# Neural-network predictions

cubic Si (111) on orthorhombic PtF<sub>4</sub> (110) | ML-r²SCAN+rVV10 (remark: this method failed a lab check) | separation work: 3.97 J/m²
cubic KBr (100) on cubic CaF<sub>2</sub> (110), fit 2 | ML-r²SCAN+rVV10 (remark: this method failed a lab check) | separation work: 0.33 J/m²
rhombohedral KLaO<sub>2</sub> (10-14) on tetragonal SrMoO<sub>4</sub> (001) | ML-r²SCAN+rVV10 (remark: this method failed a lab check) | separation work: 0.73 J/m²
rhombohedral KLaO<sub>2</sub> (10-14) on cubic LuPd (110) | ML-r²SCAN+rVV10 (remark: this method failed a lab check) | separation work: 1.21 J/m²
rhombohedral CuAlO<sub>2</sub> (01-12) on tetragonal Ba<sub>3</sub>TiS<sub>5</sub> (001) | ML-r²SCAN+rVV10 (remark: this method failed a lab check) | separation work: 0.73 J/m²
Fm-3m K2O(111) on Pc Ag2ZnSiS4(010) | ML-r²SCAN+rVV10 (remark: this method failed a lab check) | separation work: 0.31 J/m²
I41/amd Mo2N(001) on Pnma CaSnO3(010) | ML-r²SCAN+rVV10 (remark: this method failed a lab check) | separation work: 2.98 J/m²
hexagonal Tl (10-10) on hexagonal Os (0001) | ML-r²SCAN+rVV10 (remark: this method failed a lab check) | separation work: 2.24 J/m²
cubic ErMg (100) on cubic CdTe (111)B | ML-r²SCAN+rVV10 (remark: this method failed a lab check) | separation work: 2.37 J/m²
tetragonal CoSn<sub>2</sub> (110) on orthorhombic PbCl<sub>2</sub> (100) | ML-r²SCAN+rVV10 (remark: this method failed a lab check) | separation work: 0.50 J/m²
hexagonal Cr<sub>2</sub>AlC (0001) on cubic CoAl (111), fit 4 | ML-r²SCAN+rVV10 (remark: this method failed a lab check) | separation work: 5.07 J/m²
orthorhombic Nb<sub>2</sub>C (100) on cubic CeO<sub>2</sub> (110) | ML-r²SCAN+rVV10 (remark: this method failed a lab check) | separation work: 3.01 J/m²
tetragonal Ba<sub>2</sub>ZnN<sub>2</sub> (110) on cubic HfN (100) | ML-r²SCAN+rVV10 (remark: this method failed a lab check) | separation work: 1.65 J/m²
C2/c Pd5B2(201) on Pca21 HfO2(100) | ML-r²SCAN+rVV10 (remark: this method failed a lab check) | separation work: 1.37 J/m²
tetragonal Mo<sub>3</sub>B<sub>2</sub> (201) on trigonal GeO<sub>2</sub> (10-10) | ML-r²SCAN+rVV10 (remark: this method failed a lab check) | separation work: 2.91 J/m²
tetragonal GeO<sub>2</sub> (110) on tetragonal TmOI (001) | ML-r²SCAN+rVV10 (remark: this method failed a lab check) | separation work: 0.24 J/m²
hexagonal CdSe (10-10) on ZnTa<sub>2</sub>O<sub>6</sub> (101) [P4<sub>2</sub>/mnm] | ML-r²SCAN+rVV10 (remark: this method failed a lab check) | separation work: 0.60 J/m²
cubic Ir (111) on orthorhombic LaYO<sub>3</sub> (001) | ML-r²SCAN+rVV10 (remark: this method failed a lab check) | separation work: 1.97 J/m²
tetragonal Na<sub>4</sub>OI<sub>2</sub> (001) on cubic Cu<sub>2</sub>O (111) | ML-r²SCAN+rVV10 (remark: this method failed a lab check) | separation work: 0.67 J/m²
R3m RbIO3(11-20) on P63mc ZnO(10-10), fit 3 | ML-r²SCAN+rVV10 (remark: this method failed a lab check) | separation work: 0.75 J/m²
trigonal SnS<sub>2</sub> (0001) on hexagonal PtSn (10-10) | ML-r²SCAN+rVV10 (remark: this method failed a lab check) | separation work: 0.56 J/m²
Pbca HfO2(010) on I-42m Cu2ZnGeS4(001) | ML-r²SCAN+rVV10 (remark: this method failed a lab check) | separation work: 0.93 J/m²
tetragonal NbPd<sub>3</sub> (001) on SiC (110) [F-43m] | ML-r²SCAN+rVV10 (remark: this method failed a lab check) | separation work: 4.04 J/m²
tetragonal TaTe<sub>4</sub> (100) on cubic InP (100) | ML-r²SCAN+rVV10 (remark: this method failed a lab check) | separation work: 0.78 J/m²
hexagonal NbSe<sub>2</sub> (0001) on trigonal SrSb<sub>2</sub>O<sub>6</sub> (10-11) | ML-r²SCAN+rVV10 (remark: this method failed a lab check) | separation work: 0.33 J/m²
cubic Cu (100) on cubic Nb<sub>3</sub>Sn (100) | ML-r²SCAN+rVV10 (remark: this method failed a lab check) | separation work: 3.27 J/m²
hexagonal BeO (10-10) on cubic ScF<sub>3</sub> (100) | ML-r²SCAN+rVV10 (remark: this method failed a lab check) | separation work: 0.92 J/m²
cubic SrO (100) on rhombohedral KLaS<sub>2</sub> (0001) | ML-r²SCAN+rVV10 (remark: this method failed a lab check) | separation work: 0.33 J/m²
Fm-3m PbF2(110) on Fm-3m Cu(110), fit 4 | ML-r²SCAN+rVV10 (remark: this method failed a lab check) | separation work: 0.98 J/m²
P-3m1 PtS2(0001) on Pm-3m Sr3BiN(110) | ML-r²SCAN+rVV10 (remark: this method failed a lab check) | separation work: 0.82 J/m²
P213 CoSi(110) on Pm-3m SrTiO3(100) | ML-r²SCAN+rVV10 (remark: this method failed a lab check) | separation work: 1.36 J/m²
Pbam PbZrO3(001) on R-3m NiBr2(0001) | ML-r²SCAN+rVV10 (remark: this method failed a lab check) | separation work: 0.35 J/m²